Crystal	Space group	Theory	Result
Ag3TcCl8	C222	ML-r²SCAN+rVV10	intraband plasma frequency 1.22 eV
IrPdSb6	C2/m	ML-r²SCAN+rVV10	intraband plasma frequency 2.51 eV
Sr3LaGa4	Pmmn	ML-r²SCAN	intraband plasma frequency 2.08 eV
BaCaAu2Sb2	P-3m1	ML-r²SCAN+rVV10, from the Fermi surface	mean plasma energy ħω_p 0.96 eV
Ca2Tb4HfNb2In2Se14	P4/nmm	ML-r²SCAN+rVV10	intraband plasma frequency 2.04 eV
Ir3Si8Bi	P3m1	ML-r²SCAN	intraband plasma frequency 3.97 eV
Ta3Ru2	C2/m	ML-r²SCAN	intraband plasma frequency 3.81 eV
SrHfMg3FeGe3	Pnma	ML-r²SCAN	intraband plasma frequency 1.45 eV